Machine-learning estimates, not calculations

When Pnma PtSi(101) on I4/m Ga2Te5(101) is calculated with surrogate r2SCAN+rVV10 (remark: this method failed a lab check: work of separation), the separation work is 1.24 J m-2.
We ran surrogate r2SCAN+rVV10 on Fm-3m Ir2P(110) on Fm-3m RbF(100) (remark: this method failed a lab check: work of separation) and found that its separation work is 0.39 J m-2.
When YRh2 (110) (Fd-3m) on a Sn (101) (I41/amd) substrate is calculated with surrogate r2SCAN+rVV10, the separation work is 3.12 J m-2.
When LaSb (100) (Fm-3m) on a SrSi6N8 (100) (Imm2) substrate is calculated with surrogate r2SCAN+rVV10 (remark: this method failed a lab check: work of separation), the separation work is 1.99 J m-2.
We ran surrogate r2SCAN+rVV10 on Fm-3m Pd(111) on R-3m RbLaO2(0001) (remark: this method failed a lab check: work of separation) and found that its separation work is 0.58 J m-2.
We ran surrogate r2SCAN+rVV10 on P4/mmm TiAlN2(001) [rock salt (100)] on P63/mmc NbSe2(0001) and found that its separation work is 1.97 J m-2.
When Ti3O (10-10) (P-31c) on a NiSi2 (110) (Fm-3m) substrate is calculated with surrogate r2SCAN+rVV10, the separation work is 3.03 J m-2.
We ran surrogate r2SCAN+rVV10 on the W (110)/LiTaO3 (11−20) (lithium niobate type) interface (remark: this method failed a lab check: a work of adhesion's change between two substrates) and found that its ideal work of separation (W_sep) is 2.14 J m-2.